{"formula": "CuSe₂(001) on a GdNbO₄(010) substrate", "xc": "ML-r2SCAN+rVV10 with HSE06 band edges", "remark": "this method failed a lab check; 4f levels left out", "n-type Schottky barrier height [eV]": 2.03}
{"formula": "Pd₇Se₄(010) on a SiC(100) (F-43m) substrate", "xc": "ML-r2SCAN+rVV10 with HSE06 band edges", "remark": "this method failed a lab check", "n-type Schottky barrier height [eV]": 0.62}
{"formula": "AlB2-type YSi₂(10-10) on a Cu₂ZnSiTe₄(001) substrate", "xc": "ML-r2SCAN+rVV10 with HSE06 band edges", "remark": "this method failed a lab check", "n-type Schottky barrier height [eV]": 0.49}
{"formula": "P63/mmc Co(0001) on P-3m1 BaMg2Sb2(10-11)", "xc": "ML-r2SCAN+rVV10 with HSE06 band edges", "remark": "this method failed a lab check", "n-type Schottky barrier height [eV]": 0.24}
{"formula": "ZrMo₂(111) on an AlF₃(01-12) substrate", "xc": "ML-r2SCAN+rVV10 with HSE06 band edges", "remark": "this method failed a lab check", "n-type Schottky barrier height [eV]": 2.68}
{"formula": "Fm-3m Pt(110) on P-62m CaAgP(10-10)", "xc": "ML-r2SCAN+rVV10 with HSE06 band edges", "remark": "this method failed a lab check", "n-type Schottky barrier height [eV]": 0.14}
{"formula": "TiAl₃(112) on a LaNbO₄(110) substrate", "xc": "ML-r2SCAN+rVV10 with HSE06 band edges", "remark": "this method failed a lab check", "n-type Schottky barrier height [eV]": 1.43}
{"formula": "FeCo(110) on a hexagonal GaN(10-10) substrate", "xc": "ML-r2SCAN+rVV10 with HSE06 band edges", "remark": "this method failed a lab check", "n-type Schottky barrier height [eV]": 1.28}